Task: estimate the ML-HSE06 with spin-orbit coupling result for PdSeS in P2_1.
Answer: predicted band gap 1.07 eV

Q: What does ML-HSE give for Mg3O5F in C2/m?
A: The predicted band gap is 4.76 eV.

Task: estimate the ML-DD-RSH-CAM with spin-orbit coupling result for HgZnSiS4 in I-4.
Answer: predicted band gap 3.48 eV

Q: What does ML-HSE give for CsRb8AuO in Cmcm?
A: The predicted band gap is 0.00 eV.

Task: estimate the ML-HSE result for TaVTe3 in P2_1/m.
Answer: predicted band gap 0.00 eV

Task: estimate the ML-HSE result for Fr2Zn3S4 in Ibam.
Answer: predicted band gap 3.72 eV

Task: estimate the ML-HSE result for BCoO3 in R32.
Answer: predicted band gap 3.43 eV

Task: estimate the ML-HSE result for C3H8ClNO4 in P21/c.
Answer: predicted band gap 7.28 eV

Q: What does ML-HSE give for Hf3Zr4SnO16 in P21?
A: The predicted band gap is 5.63 eV.

Q: What does ML-HSE give for Ba7Ni3AgSb3N4 in P4/mmm?
A: The predicted band gap is 0.00 eV.

Q: What does ML-HSE give for CsTl2In3I6 in C2/m?
A: The predicted band gap is 2.35 eV.

Task: estimate the ML-HSE06+D3 result for Mg6ZnIn4S13 in Cm.
Answer: predicted band gap 2.68 eV

Task: estimate the ML-HSE result for SrTh(BO3)2 in R-3.
Answer: predicted band gap 6.69 eV

Task: estimate the ML-GW (G₀W₀@r²SCAN) result for CsCdSb in P4/nmm.
Answer: predicted band gap 0.72 eV

Q: What does ML-HSEsol give for H2Ta3Cl9 in C2/m?
A: The predicted band gap is 1.79 eV.

Task: estimate the ML-HSE result for SbO(PO4) in P2_12_12_1.
Answer: predicted band gap 4.62 eV